Machine-learning estimates, not calculations

| crystal | theory | remark | ideal work of separation (W$_{sep}$) [J/m2] |
|---|---|---|---|
| P6/mmm VB$_2$ (10$\bar{1}$1)/Cmcm YGe (001) | estimated r2SCAN+rVV10 | - | 2.51 |
| R$\bar{3}$m GaGeTe (0001)/R$\bar{3}$c Al$_2$O$_3$ (0001) | estimated r2SCAN+rVV10 | - | 0.38 |
| P6$_3$/mmc TaS$_2$ (0001)/P6$_3$/mmc TlInS$_2$ (0001) | estimated r2SCAN+rVV10 | this method failed a lab check: work of separation | 0.39 |
| Fm$\bar{3}$m Cu (100)/Fm$\bar{3}$m Ni (111) | estimated r2SCAN+rVV10 | - | 3.79 |
| P4/mbm Mo$_3$B$_2$ (110)/Fm$\bar{3}$m MgO (100) | estimated r2SCAN+rVV10 | this method failed a lab check: work of separation | 1.32 |
| Pm$\bar{3}$n Nb$_3$Pt (110)/P6/mmm ThNi$_2$ (10$\bar{1}$1) | estimated r2SCAN+rVV10 | - | 3.79 |
| P$\bar{6}$m2 ZrTe (10$\bar{1}$1)/P4/mmm CoPt (101) | estimated r2SCAN+rVV10 | - | 3.12 |
| Fm$\bar{3}$m Pb (111)/Pnma Co$_2$Si (100) | estimated r2SCAN+rVV10 | - | 2.62 |